1. amorphous 29Nb2O5-31.7GeO2-30.3SiO2-9Ta2O5 (mol%): ML-r²SCAN+rVV10 (remark: a learned potential made the glass) gravimetric density 4.04 g/cm³
2. CuFeICl3 in P1: ML-r²SCAN+U effective mass of a hole (m*_h) 7.0 m₀
3. Be5Al6O14 in P21: ML-r2SCAN predicted bandgap 6.65 eV
4. Si with an a-Si0.9Tb0.1O1.95 overlayer: ML-r²SCAN with hybrid band edges (remark: a learned potential made the glass; this method failed a lab check; 4f levels left out) CBM of Si0.9Tb0.1O1.95 relative to Si 2.81 eV